According to ML-r2SCAN+rVV10 with HSE06 band edges, tetragonal Bi2OS2(001)/emplectite BiCuS2(100) has a valence band lineup (Bi2OS2 measured from BiCuS2) of -0.50 eV.

At the ML-DFT-r2SCAN level, (Lu,Mo)O_x-inserted amorphous SiO2/HfO2 (inserted cations: 50% Lu, 50% Mo) (remark: a learned potential made the glass; this method failed a lab check; the HfO2 is largely crystalline) shows a threshold voltage shift of -0.119 V.

According to ML-DFT-r2SCAN, NbPd9Cu2 (P4/mmm) has a bulk elastic modulus of 186 GPa.

According to ML-r2SCAN with HSE06's shift, amorphous Al80W12Mo8 oxide (remark: a learned potential made the glass; this method failed a lab check) has a predicted optical band gap E_g from the Tauc plot of 4.11 eV.

According to ML-GW (G0W0@r2SCAN), PbLu5Bi3O14 (No. 150) has a predicted band gap E_g of 3.23 eV.

At the ML-DFT-r2SCAN level, Ca3Ni on amorphous ZrO2 (remark: a learned potential made the glass; this method failed a lab check) shows an EWF of 3.55 eV.

At the ML-DFT-r2SCAN level, the Bi6Te2S(10-3) surface (No. 14) shows a surface energy γ of 0.24 J/m^2.

At the ML-r2SCAN+U and HSE06 level, NiCaSrF6 (No. 163) shows a high-frequency dielectric constant ε_∞ of 2.05.

According to ML-r2SCAN+rVV10, rutile-type RuO2(110) grown on zinc-blende BN(110) (remark: this method failed a lab check) has an ideal work of separation of 1.45 J/m^2.

At the ML-DFT-r2SCAN level, the Ti2ScN3(001) surface (No. 129) shows a surface energy γ of 1.32 J/m^2.

According to ML-DFT-r2SCAN, the (211) surface of KAlH4 (I41/a) has a VBM depth below vacuum of 6.29 eV.

At the ML-DFT-r2SCAN level, La2Si12P7 (No. 147) shows a plasma frequency of 1.97 eV.